Compound, Space group, Case, Functional, Remark, Trap level Et − Ev (+/0) [eV]
gadolinium vanadium oxide (Gd2VO5), Cm, H interstitial, ML-DFT-HSE06, further charges may be stable, 1.41
ordered Mg0.125Zn0.875S, F-43m, S self-interstitial, ML-DFT-HSE06, further charges may be stable, 0.52
Cs3KLi2(PO4)2, P-4, O-site vacancy, ML-DD-RSH-CAM, further charges may be stable, 4.37
magnesium mercury tin arsenide (MgHgSn2As4), I-4, P-for-Sn substitution, ML-DFT-HSE06, further charges may be stable, 0.46
BiSb7O19, P-6c2, Bi self-interstitial, ML-DFT-HSE06, further charges may be stable, 3.22
In2Te3, I41md, Nb on Te's site, ML-DFT-HSE06, further charges may be stable, 0.78
iron aluminum silicide (Fe3Al2Si3), P-1, P-for-Si substitution, ML-r2SCAN with HSE06 band edges, further charges may be stable, 0.74
nickel indium aluminum oxide (Ni2InAlO5), Cm, Sb-for-O substitution, ML-r2SCAN with HSE06 band edges, further charges may be stable, 1.68
calcium titanium oxide (CaTi2O5), Cmcm, Ti self-interstitial, ML-DFT-HSE06, further charges may be stable, 4.26
CuP4N7, Pmn21, interstitial N, ML-DFT-HSE06, further charges may be stable, 1.08
strontium vanadium oxide (Sr2V2O7), C2/m, Mo-for-vanadium substitution, ML-DD-RSH-CAM, further charges may be stable, 4.85
AgInSiS4, I-4, In on Si's site, ML-DD-RSH-CAM, further charges may be stable, 0.49
Mg2Sn2As3P, C2, Al-for-Mg substitution, ML-r2SCAN+rVV10 with HSE06 band edges, further charges may be stable, 1.47
Ca3Ti2O7, Cmc21, V on Ca's site, ML-DFT-HSE06, further charges may be stable, 3.47
CuHgSBr, Pbam, Hg-on-Cu antisite, ML-r2SCAN+rVV10 with HSE06 band edges, further charges may be stable, 1.32
americium vanadium oxide (AmVO4), P2/c, O self-interstitial, ML-r2SCAN with HSE06 band edges, further charges may be stable, 0.74
lutetium niobium oxide (LuNbO4), P2/c, N-for-O substitution, ML-DFT-HSE06, further charges may be stable, 1.84
calcium zirconium oxide (Ca2ZrO4), Pbam, Li-for-Ca substitution, ML-r2SCAN with HSE06 band edges, further charges may be stable, 0.61
zinc cadmium mercury sulfide (Zn8CdHg3S12), P-1, S-on-Zn antisite, ML-r2SCAN with HSE06 band edges, further charges may be stable, 0.70
Mg4P6N12S, I-43m, F-for-S substitution, ML-r2SCAN with HSE06 band edges, further charges may be stable, 3.70
gallium vanadium oxide (GaVO4), Cmcm, N-for-O substitution, ML-DFT-HSE06, further charges may be stable, 1.01
Ga7AlO12, P-1, Si on Al's site, ML-r2SCAN with HSE06 band edges, further charges may be stable, 4.36
strontium zirconium selenide (SrZrSe3), Pnma, Sr-site vacancy, ML-r2SCAN with HSE06 band edges, further charges may be stable, 0.10
zinc telluride (ZnTe), -, Te-site vacancy, ML-DD-RSH-CAM, further charges may be stable, 1.28